Surrogate-model predictions

ML-estimated HSE06 predicts that substitutional Sn on the In site as a nearest neighbour of one Li atom in an interstitial position in zinc-blende InP (F-43m) has a binding energy (positive if they attract) (between neutral defects) of -0.3 eV. ML-predicted HSE06 predicts that an extra F atom between lattice sites and the Be_Al substitutional defect side by side in α-Al2O3 has a pair binding energy for a Fermi level at the valence band's top of 0.56 eV.